Compound & Symmetry & System & Theory & Remark & Result \\
\hline
La14Zn3In35Cu9Pt & P1 & - & ML-r²SCAN & - & ωp 2.26 eV \\
orthorhombic Ba2In2O5(100) contacted by tetragonal Zr3Te(100) & - & - & ML-r²SCAN+rVV10 with HSE06 band edges & this method failed a lab check & electron Schottky barrier -0.21 eV \\
Ga4Sb2O9 & Pbam & (010) facet & ML-r²SCAN & - & ionisation energy 6.34 eV \\
hexagonal LaSeF(0001)/monoclinic Ba2TiO4(10-1) stack & - & - & ML-r²SCAN+rVV10 & this method failed a lab check & ideal work of separation (W_sep) 1.28 J m⁻² \\